{"compound": "monoclinic LiNiTi(PO4)2(10-1) surface", "space_group": "P2_1/m, No. 11", "system": "from the bulk band edges", "method": "ML-HSE06", "E_vac − E_VBM [eV]": 5.84}
{"compound": "stack with a mixed oxide of niobium (75%) and lutetium (25%) between amorphous SiO2 and amorphous HfO2", "method": "ML-r2SCAN", "remark": "a learned potential made the glass; this method failed a lab check; the HfO2 is largely crystalline", "threshold voltage shift [V]": -0.095}